Surrogate-model predictions

wurtzite BeO (P63mc), B on Be's site next to interstitial vanadium (V, which isn't a vacancy) by surrogate HSE06 => pair binding energy for B$_{\mathrm{Be}}^{3-}$ + vanadium$_{\mathrm{i}}^{-}$ ⇌ (B$_{\mathrm{Be}}$-vanadium$_{\mathrm{i}}$)$^{4-}$ (positive means attraction) 3 eV
rock-salt MgO, interstitial Cl and a single K interstitial on neighbouring sites by ML-estimated HSE06 => binding energy (positive if they attract) (Fermi level at mid-gap) 0.22 eV
wurtzite ZnO, extra, interstitial zinc atom beside boron replacing a zinc atom by estimated HSE06 => complex binding energy with E_F at mid-gap -0.15 eV
α-quartz SiO2 (P3221), Te on O's site next to interstitial F by ML-estimated HSE06 => pair binding energy (Te_O(+2) + F_i(+1) → Te_O–F_i(+3)) 2.6 eV
diamond-cubic Ge (Fd-3m), complex of arsenic in place of one germanium atom and hydrogen substituting for germanium by ML-predicted HSE06 => energy lowering upon pairing, As_Ge(+1) + H_Ge(-3) → As_Ge–H_Ge(-2) 0.86 eV
silicon, nearest-neighbor pair of interstitial Co and a vacancy on the Si site by ML-estimated HSE06 => complex binding energy with E_F at mid-gap 1.59 eV
α-Al2O3, pair made of an In substitutional on Al and an interstitial vanadium atom by ML-predicted HSE06 hybrid DFT => binding energy of the complex (In_Al^{×} + vanadium_i^{••} → (In_Al-vanadium_i)^{••}, energy cost of separating the pair) 0.15 eV
monoclinic HfO2 (P21/c), In_Hf substitutional defect with the Ni interstitial as its nearest neighbour by estimated HSE06 => association energy for In_Hf(-1) + Ni_i(-1) → In_Hf–Ni_i(-2) 0.29 eV
bixbyite In2O3, substitutional W on the In sublattice beside S at an O site by ML-HSE06 => stabilization energy of the pair in S_O(0) + W_In(+3) → S_O–W_In(+3) -0.03 eV
In0.5Ga0.5As, with In and Ga in alternate (001) planes (the real alloy is mostly random), first-neighbour pair formed by one Lu atom in place of a host Ga atom and substitutional Be on the Ga site by ML-predicted HSE06 => charge-neutral pair binding energy 0.1 eV
zinc-blende BN, one Li atom in an interstitial position directly beside the As_N substitutional defect by ML-estimated HSE06 => binding energy (positive if they attract) (As_N(0) + Li_i(-1) → As_N–Li_i(-1)) 1.2 eV
wurtzite GaN, substitutional Y on the Ga sublattice beside a S_N substitution by ML-predicted HSE06 => binding energy (positive if they attract) (S_N(+1) + Y_Ga(0) → S_N–Y_Ga(+1)) -0.15 eV
zinc-blende GaAs, C on Ga's site next to Fe on Ga's site by estimated HSE06 => fixed-charge binding energy (q = +1) 0.13 eV
β-Si3N4 (P63/m), B on Si's site next to C on N's site by ML-predicted HSE06 => pair binding energy (B_Si(0) + C_N(+1) + h⁺ → B_Si–C_N(+2)) 1.6 eV
hexagonal La2O3, N_O-Te_O complex by estimated HSE06 => binding energy for all-neutral constituents 0.58 eV
β-Ga2O3 (C2/m), Sb_Ga substitution beside an antimony atom occupying a gallium site by ML-HSE06 => binding energy for E_F pinned at the host's own trapped hole's level -1.3 eV